# Estimates from a network trained on simulations for real and hypothetical materials

Task: estimate the ML-r2SCAN+rVV10 result for fcc Cu(111) on monoclinic ScTaO4(110) (remark: this method failed a lab check).
Answer: work of interfacial separation 0.87 J/m^2